InSe (0001) (P-6m2)/cubic HfO2 (111) heterointerface
functional: ML-r2SCAN+rVV10 with HSE06 band edges
valence band step from HfO2 to InSe: 2.13 eV

GaP (110)/Ta2O5 (100) heterointerface
functional: ML-r2SCAN+rVV10 with HSE06 band edges
valence band step from Ta2O5 to GaP: 3.13 eV

Fm-3m SrF2(111) on F-43m ZnTe(110)
functional: ML-r2SCAN+rVV10 with HSE06 band edges
valence band step from ZnTe to SrF2: -5.01 eV

Fd-3m Si(110) on P63mc ZnO(0001)A
functional: ML-r2SCAN+rVV10 with HSE06 band edges
valence band step from ZnO to Si: 1.84 eV

trigonal La2O3 (0001)/cubic C (111) heterointerface
functional: ML-r2SCAN+rVV10 with HSE06 band edges
valence band step from C to La2O3: -1.27 eV

I-4 ZnGa2Te4(100) on Immm RbO(011)
functional: ML-r2SCAN+rVV10 with HSE06 band edges
valence band step from RbO to ZnGa2Te4: -0.28 eV

SrZnF4 (101)/ScTaO4 (010) heterointerface
functional: ML-r2SCAN+rVV10 with HSE06 band edges
valence band step from ScTaO4 to SrZnF4: -1.69 eV

Mg2SiO4 (101)/SrMg2Bi2 (0001) heterointerface
functional: ML-r2SCAN+rVV10 with HSE06 band edges
valence band step from SrMg2Bi2 to Mg2SiO4: -4.64 eV

P-3m1 Ag2BaS2(0001) on P21/c LaVO4(001)
functional: ML-r2SCAN+rVV10 with HSE06 band edges
valence band step from LaVO4 to Ag2BaS2: 3.05 eV

Ba4Sb2O (001)/SnSe (010) (Cmcm) heterointerface
functional: ML-r2SCAN+rVV10 with HSE06 band edges
valence band step from SnSe to Ba4Sb2O: 0.21 eV

P21/c La2SiO5(100) on C2/m B2O3(100)
functional: ML-r2SCAN+rVV10 with HSE06 band edges
valence band step from B2O3 to La2SiO5: 1.20 eV

CaTa4O11 (11-20)/SiC (110) (F-43m) heterointerface
functional: ML-r2SCAN+rVV10 with HSE06 band edges
valence band step from SiC to CaTa4O11: -2.16 eV

Fm-3m BaS(100) on I-42d CuInS2(101)
functional: ML-r2SCAN+rVV10 with HSE06 band edges
valence band step from CuInS2 to BaS: -0.60 eV

RuGe (100)/PrScO3 (100) heterointerface, lattice match 2
functional: ML-r2SCAN+rVV10 with HSE06 band edges
remark: 4f levels left out
valence band step from PrScO3 to RuGe: 3.05 eV

PbSe (110)/TiO2 (100) (P42/mnm) heterointerface
functional: ML-r2SCAN+rVV10 with HSE06 band edges
valence band step from TiO2 to PbSe: 2.99 eV

P63mc CdSe(11-20) on F-43m ScNiSb(100)
functional: ML-r2SCAN+rVV10 with HSE06 band edges
valence band step from ScNiSb to CdSe: -1.61 eV

Sr2In2O5 (100)/CaSeO4 (001) (Cmcm) heterointerface
functional: ML-r2SCAN+rVV10 with HSE06 band edges
valence band step from CaSeO4 to Sr2In2O5: 3.23 eV

P4/nmm SrTiN2(001) on F-43m GaP(100)
functional: ML-r2SCAN+rVV10 with HSE06 band edges
valence band step from GaP to SrTiN2: -0.61 eV

BaI2 (001)/SrMg2As2 (10-11) heterointerface
functional: ML-r2SCAN+rVV10 with HSE06 band edges
valence band step from SrMg2As2 to BaI2: -1.90 eV

Ba2ZrO4 (001)/CaO2 (001) heterointerface
functional: ML-r2SCAN+rVV10 with HSE06 band edges
valence band step from CaO2 to Ba2ZrO4: 1.05 eV

Al2TiO5 (010)/rhombohedral LaAlO3 (10-14) heterointerface
functional: ML-r2SCAN+rVV10 with HSE06 band edges
valence band step from LaAlO3 to Al2TiO5: -0.24 eV

MgTe (11-20)/MgMoN2 (10-12) heterointerface
functional: ML-r2SCAN+rVV10 with HSE06 band edges
valence band step from MgMoN2 to MgTe: -1.26 eV

CuBSe2 (101)/Cu2O (110) heterointerface
functional: ML-r2SCAN+rVV10 with HSE06 band edges
valence band step from Cu2O to CuBSe2: 0.25 eV

BaS (100)/MgV2O6 (001) heterointerface
functional: ML-r2SCAN+rVV10 with HSE06 band edges
valence band step from MgV2O6 to BaS: 2.13 eV

WS2 (0001)/Ag2O (100) heterointerface
functional: ML-r2SCAN+rVV10 with HSE06 band edges
valence band step from Ag2O to WS2: -0.15 eV

P42/mnm MgF2(110) on P2/c ScTaO4(010)
functional: ML-r2SCAN+rVV10 with HSE06 band edges
valence band step from ScTaO4 to MgF2: -2.43 eV

cubic GaN (110)/BaF2 (110) heterointerface, lattice match 2
functional: ML-r2SCAN+rVV10 with HSE06 band edges
valence band step from BaF2 to GaN: 4.03 eV

Cu2SiS3 (010)/AgIn5Se8 (001) heterointerface
functional: ML-r2SCAN+rVV10 with HSE06 band edges
valence band step from AgIn5Se8 to Cu2SiS3: -0.09 eV

Ba3Nb2O8 (01-12)/CdTe (110) heterointerface
functional: ML-r2SCAN+rVV10 with HSE06 band edges
valence band step from CdTe to Ba3Nb2O8: -2.43 eV

Li2Te (110)/hexagonal MoTe2 (0001) heterointerface
functional: ML-r2SCAN+rVV10 with HSE06 band edges
valence band step from MoTe2 to Li2Te: -0.22 eV

PbTi3O7 (001)/Te2O5 (001) heterointerface
functional: ML-r2SCAN+rVV10 with HSE06 band edges
valence band step from Te2O5 to PbTi3O7: 1.23 eV

P41212 TeO2(101) on I4/mmm Ca4Bi2O(001)
functional: ML-r2SCAN+rVV10 with HSE06 band edges
valence band step from Ca4Bi2O to TeO2: -3.52 eV